Output of a DFT surrogate.

## a-Ge0.39Se0.35Ga0.26
ML-r2SCAN+rVV10 results
remark: a learned potential made the glass
per-atom formation energy: -0.22 eV atom⁻¹

## Na7Sr8Mg9 (space group I4/mcm), (102) surface
ML-r²SCAN results
E_surf: 0.43 J m-2

## amorphous Ge37As15S48
ML-r2SCAN+rVV10 results
remark: a learned potential made the glass
per-atom formation energy: -0.15 eV atom⁻¹

## ZrAl3/Ge (110) interface
ML-r2SCAN with HSE06 band edges results
remark: this method failed a lab check
φBn: 0.47 eV

## NaTaO3/YScO3 on Ba0.5Pb0.5TiO3(001)
an ML model of a dielectric-dependent hybrid+SOC results
remark: this method failed a lab check
CBO (YScO3 relative to NaTaO3): 2.65 eV

## Lu2Zn4HfO4S5(601) surface (space group C222, #21)
ML-r²SCAN results
ionization potential: 5.80 eV

## amorphous N33Zr32B19H16 at 2.541 g/cm³
ML-r²SCAN results
remark: a learned potential made the glass
static relative permittivity: 16.7

## LiSr3BiO6 (space group C2/c), F on O's site
ML-HSE06 results
remark: further charges may be stable
(0/-) level relative to the valence band maximum: 2.76 eV

## Pm-3m Pd3Sn(100) on R3m MoS2(0001)
ML-r2SCAN+rVV10 with HSE06 band edges results
remark: this method failed a lab check
φBn: 0.61 eV

## Ti6Cu2C19 (space group R-3), (0001) surface
ML-r²SCAN results
WF: 4.68 eV

## K3GdV2O8 (space group P21/m, #11)
ML-r²SCAN results
hole effective mass mh*: 9.3 m_0

## HgAlS2 (space group P-4m2), Al on S's site
ML-r2SCAN with HSE06 band edges results
remark: further charges may be stable
(0/-) level relative to the valence band maximum: 1.19 eV